Estimated by a model fitted to DFT

monoclinic HfO2, nearest-neighbor pair of a manganese interstitial and an indium atom occupying a hafnium site
functional: surrogate HSE06
binding energy of the +1 complex: 0.84 eV

α-Al2O3, one F atom in an interstitial position as a nearest neighbour of one Be atom in place of a host Al atom
functional: ML-estimated HSE06
remark: shallow levels aren't counted
0/-1 level relative to the VBM: 1.93 eV

hexagonal GaN, As on N's site next to interstitial Co
functional: ML-HSE06
remark: shallow levels aren't counted
transition level above valence band (+2/+1): 1.43 eV

bixbyite In2O3 (Ia-3), nearest-neighbor pair of a Cu_i interstitial and Zr on the In site
functional: ML-predicted HSE06
neutral-state association energy: -0.23 eV

silicon, vacancy of Si next to interstitial Fe
functional: ML-estimated HSE06
complex binding energy for total charge -1: 2.02 eV

SiC (F-43m), interstitial Hf atoms, q = 0, 3C
functional: ML-r2SCAN
migration barrier: 1.77 eV

GaSb, S in interstitial configuration in charge state -2, zinc-blende
functional: ML-predicted r2SCAN
migration barrier: 1.16 eV

ZrO2 (P42/nmc), S_int carrying total charge 0, tetragonal
functional: ML-estimated HSE06
activation energy for migration: 0.93 eV